Q: What does ML-r²SCAN give for the Sc-Cu-Zn-Ga compound Sc4CuZnGa2 in R-3m?
A: The ρλ along the most favorable axis is 17 ×10⁻¹⁶ Ω m².

Q: What does ML-r²SCAN give for the Ti-Mn-Fe compound Ti2MnFe in P42/mmc?
A: The ρλ along the most favorable axis is 10 ×10⁻¹⁶ Ω m².

Q: What does ML-r²SCAN give for Y4Mg3Si2 in P2/m?
A: The ρλ along the most favorable axis is 23 ×10⁻¹⁶ Ω m².

Q: What does ML-r²SCAN give for Mg16ZnAl12 in Cm?
A: The ρλ along the most favorable axis is 18 ×10⁻¹⁶ Ω m².

Q: What does ML-r²SCAN give for Pd4Cu3Ga2 in C2/m?
A: The ρλ along the most favorable axis is 8 ×10⁻¹⁶ Ω m².

Q: What does ML-r²SCAN+rVV10 give for BSc2Te4 in P21/m?
A: The ρλ along the most favorable axis is 26 ×10⁻¹⁶ Ω m².

Q: What does ML-r²SCAN give for BaRh2O2 (barium rhodium oxide) in I4/mmm?
A: The ρλ along the most favorable axis is 12 ×10⁻¹⁶ Ω m².

Q: What does ML-r²SCAN give for ordered Ta2.5Nb0.5Rh in P-4m2?
A: The ρλ along the most favorable axis is 17 ×10⁻¹⁶ Ω m².

Q: What does ML-r²SCAN give for the Sc-Zr-Sn compound Sc6ZrSn in P4/mmm?
A: The ρλ along the most favorable axis is 25 ×10⁻¹⁶ Ω m².

Task: estimate the ML-r²SCAN result for CaYGa2Al2 in P-3m1.
Answer: ρλ along the most favorable axis 18 ×10⁻¹⁶ Ω m²

Q: What does ML-r²SCAN give for La3Ac3RhS8 (lanthanum actinium rhodium sulfide) in R-3m?
A: The ρλ along the most favorable axis is 41 ×10⁻¹⁶ Ω m².

Q: What does ML-r²SCAN give for the Sc-Cu-Pd compound Sc2CuPd in P4/mmm?
A: The ρλ along the most favorable axis is 8 ×10⁻¹⁶ Ω m².

Task: estimate the ML-r²SCAN result for the La-Co-Ni-Pt compound La2Co5NiPt3 in Pm.
Answer: ρλ along the most favorable axis 18 ×10⁻¹⁶ Ω m²

Task: estimate the ML-r²SCAN result for Ag2ZnAl in Cm.
Answer: ρλ along the most favorable axis 10 ×10⁻¹⁶ Ω m²

Task: estimate the ML-r²SCAN result for AlNiAs in P4/nmm.
Answer: ρλ along the most favorable axis 14 ×10⁻¹⁶ Ω m²

Q: What does ML-r²SCAN give for the Ca-Sc-Zn-Pt compound Ca2Sc4Zn2Pt9 in P4/mbm?
A: The ρλ along the most favorable axis is 13 ×10⁻¹⁶ Ω m².